Surrogate-model predictions for real and hypothetical materials (not simulated directly).

formula; space group; system; functional; remark; result
interface of LaInO₃ with KTaO₃, pseudomorphic on CaZrO₃(001); -; -; an ML model of a dielectric-dependent hybrid with spin–orbit coupling; this method failed a lab check; electron barrier from the first layer into the second -1.5 eV
K₂SbAsS₄; Pc; -; ML-G0W0 with spin-orbit coupling; -; estimated band gap 3.3 eV
AgNb₃Sc₃Zr; I4/mmm; (211) facet; ML-r2SCAN+rVV10; -; work function 3.5 eV
AlPd₂La₆; Immm; -; ML-r2SCAN meta-GGA; -; bulk modulus 43 GPa
VMoO₃; R3̄; -; ML-r2SCAN+U; -; energy of formation -2.2 eV/atom
ordered Ba₁.₅Ca₁.₅B₂Se₆; C2/c; -; ML-HSE06 hybrid DFT; -; electronic permittivity 5.0
Mg₄Cu; C2/m; -; ML-r2SCAN meta-GGA; -; estimated band gap 0.0 eV
glassy Na₀.₆₅Bi₀.₂₄B₀.₁₁O₀.₃N₀.₃₆₇; -; -; ML-r2SCAN with HSE06's shift; "a learned potential made the glass; this method failed a lab check"; estimated Tauc gap 2.2 eV
CuCrB₃H₈F₆; C2/c; (111̄) facet, from the bulk band edges; ML-r2SCAN+U; -; ionization energy 6.1 eV
Au₄Ag₅Pt₂; P2/m; -; ML-r2SCAN meta-GGA; -; energy of formation 0.0 eV/atom
fcc Cu; -; isolated Al impurity; ML-r2SCAN meta-GGA; -; heat of solution from its element -0.8 eV
Pd₁₄Ir₂Bi₁₆HfCa₇; I4/mmm; (100) facet; ML-r2SCAN meta-GGA; -; surface energy 0.6 J/m2
C17H16ClKN3O2; P21; -; ML-r2SCAN+rVV10; -; energy of formation -0.2 eV/atom
V₂SrSiO₈; P3̄; (101̄0) facet, from the bulk band edges; ML-r2SCAN meta-GGA; -; ionization energy 9.3 eV
rock-salt MgO; -; (110) facet; ML-RPBE; -; adsorption energy of C by RPBE 4.3 eV
CdZnS2; P-4m2; Li on Zn's site; ML-HSE06 hybrid DFT; further charges may be stable; transition level above valence band (0/-1) 0.1 eV